| Crystal | Functional | Specific interface energy γ$_{i}$ [J/m2] |
|---|---|---|
| YAg/Si(111) interface | ML-r²SCAN | -0.3 |
| HfNi$_{2}$Si$_{2}$/O-terminated diamond(110) interface | ML-r²SCAN | -2.6 |
| ZrW$_{2}$/InGaP$_{2}$(001) interface | ML-r²SCAN | -0.3 |
| Er$_{3}$Si$_{5}$/AlGaN$_{2}$(10$\bar{1}$0) interface | ML-r²SCAN | 0.2 |
| ScNi$_{2}$Ga/ZnO(0001) interface | ML-r²SCAN | -3.1 |
| LaGe/CdS(0001) interface | ML-r²SCAN | -1.9 |
| Zr$_{5}$Te$_{4}$/Si(100) interface | ML-r²SCAN | 0.7 |
| Mo$_{5}$Si$_{3}$/GaAs(110) interface | ML-r²SCAN | 1.6 |
| Yb3Si5 on GaN(10-10) | ML-r²SCAN | 0.9 |
| NbO/GaP(110) interface | ML-r²SCAN | -0.2 |
| Yb/diamond(110) interface | ML-r²SCAN | 3.4 |
| PdCu3 on BP(001) | ML-r²SCAN | 1.0 |
| CuS$_{2}$/CdS(0001) interface | ML-r²SCAN | 0.3 |
| ScRh$_{3}$/N-terminated diamond(100) interface | ML-r²SCAN | 2.8 |
| HfGe2 on diamond(110) | ML-r²SCAN | 3.3 |
| MoIr$_{3}$/BP(110) interface | ML-r²SCAN | 1.9 |